Predictions of a model fitted to DFT (not calculations):

β-LuGaTe3/β-Al0.5Ga1.5O3 on β-Ga2O3(001)
functional: an ML model of a dielectric-dependent hybrid + spin-orbit coupling
remark: this method failed a lab check
band offset VBM(first layer) − VBM(second layer): 0.76 eV

K3In2As3 in Cmce, (201) surface, from the bulk band edges
functional: ML-r²SCAN+rVV10
E_vac − E_VBM: 3.35 eV

Ir3RhGa4 in #229, (110) slab
functional: ML-RPBE
RPBE-calculated hydrogen adsorption energy ΔE_H*: -0.32 eV

hexagonal BaNiO3 (10-10) with a yellow TlI (010) overlayer
functional: ML-r²SCAN+rVV10
remark: this method failed a lab check
W_sep: 0.43 J/m²

CaZr0.25Ti0.75O3/BaSnO3 heterojunction, pseudomorphic on KTa0.25Sb0.75O3(001)
functional: an ML model of a dielectric-dependent hybrid + spin-orbit coupling
remark: this method failed a lab check
band offset CBM(second layer) − CBM(first layer): -0.86 eV

Te9P2Pt4Se4 in P-1
functional: ML-DFT-HSE06
predicted electronic band gap: 0.69 eV

BaZrGe2O7 in C2
functional: ML-DFT-HSE06
predicted electronic band gap: 5.68 eV

Mg2GaFeNi2O9 in #165
functional: ML-r²SCAN, quasi-harmonic to first order
r2SCAN-calculated average linear thermal expansivity at T = 300 K: 7.2 ppm/K

Zr3TiRh8 in R3m
functional: ML-DFT-r2SCAN
bulk modulus K: 216 GPa

Zr2Sc6Al4SiO3 in #217, (110) slab
functional: ML-DFT-r2SCAN
E_vac − EF: 3.24 eV

amorphous Co0.4Ti0.27B0.2Si0.13
functional: ML-DFT-r2SCAN
remark: a learned potential made the glass
formation energy E_f: -0.35 eV per atom

TaAlZn3Mo2O13 in P-421c
functional: ML-DFT-HSE06
predicted electronic band gap: 3.92 eV